| compound | symmetry | system | theory | remark | result |
|---|---|---|---|---|---|
| melt-quenched amorphous Ge0.51Ba0.26Si0.23O1.74 | - | - | ML-r2SCAN with HSE06's shift | a learned potential made the glass; this method failed a lab check | predicted Eg (Tauc) 4.88 eV |
| lanthanum metal (La) | P63/mmc | dilute Sc solute | ML-r²SCAN | - | dissolution energy from the elemental solute 0.28 eV |
| aluminum orthoniobate (AlNbO4) | C2/m | - | ML-r²SCAN | - | electron band mass 1.75 mₑ |
| MoO6SiV2 | P1 | - | ML-r2SCAN+U and HSE06 | - | low-frequency dielectric constant 13.2 |
| In0.125Ga0.875As0.125Sb0.875/AlSb heterojunction, (001) orientation, at the in-plane lattice constant of InP | - | - | ML-HSE06+SOC | this method failed a lab check | conduction band offset ΔEc (positive if lower in In0.125Ga0.875As0.125Sb0.875) 0.12 eV |
| TaOsSi | Pnma | - | ML-vdW-DF3-opt2 | - | predicted bandgap energy 0.00 eV |
| NiCo2Se4 | Fd-3m | - | ML-r²SCAN | - | enthalpy of formation -0.37 eV/atom |
| GeIn2PdS4 | P1 | - | ML-r²SCAN | - | valence-band hole effective mass 0.82 mₑ |
| AsFeLa3S7(10-10) surface | P63 | from the bulk band edges | ML-r²SCAN | - | ionization energy 4.72 eV |
| In0.25Al0.25Ga0.5Sb/GaSb0.9375As0.0625 heterojunction, (001) orientation, at the in-plane lattice constant of GaSb | - | - | ML-HSE06+SOC | this method failed a lab check | valence band offset ΔEv (positive if lower in GaAs0.0625Sb0.9375) -0.01 eV |
| crystalline NbTaC2–ZrO2 interface | - | - | ML-r²SCAN | a learned potential made the glass | ideal work of separation with unrelaxed surfaces 1.93 J m-2 |
| Au2O3(010) contacted by Pt2Si3(0001) | - | - | ML-r2SCAN+rVV10 with HSE06 band edges | this method failed a lab check | Schottky barrier Φn 1.21 eV |
| Ag3O4Sb(100) surface | Pmn21 | from the bulk band edges | ML-r²SCAN | - | ionization energy 5.97 eV |
| Ti3Pd5/AlN(000-1) contact | - | - | ML-r²SCAN | - | interfacial energy 1.98 J m-2 |
| PbSnS3 | R-3 | - | ML-GW (G0W0@r2SCAN) | - | predicted bandgap energy 1.67 eV |
| InCu | P4/nmm | (103) surface | ML-r²SCAN | - | vacuum work function 4.23 eV |
| MgO6RuTi2 | R3 | - | ML-r2SCAN+U | - | elastic shear modulus 83 GPa |
| AgCl6Os | P42/m | - | ML-HSE | - | predicted bandgap energy 1.54 eV |
| AlP(111)A contacted by LaNi2(111) | - | - | ML-r2SCAN+rVV10 with HSE06 band edges | this method failed a lab check | Schottky barrier Φn 0.51 eV |
| Li2SiO3(100) (lithium metasilicate structure)/In(101) interface | - | - | ML-r2SCAN+rVV10 | this method failed a lab check | work of separation W_sep 0.35 J m-2 |
| melt-quenched amorphous Mg0.73Al0.27O1.135 | - | - | ML-r2SCAN+rVV10 | a learned potential made the glass | mass density ρm 2.98 g/cm3 |
| single-layer WSi2N4 on a NiAl(110) electrode | - | - | ML-r2SCAN+rVV10 | - | work of separation without relaxation 0.34 J m-2 |
| Cu2FeCrO4 | P-3m1 | (01-12) surface, from the bulk band edges | ML-r2SCAN+U | - | ionization energy 4.97 eV |
| amorphous Ti55N35Zr10 oxynitride with 38% N | - | - | ML-r²SCAN | a learned potential made the glass | εs 30.1 |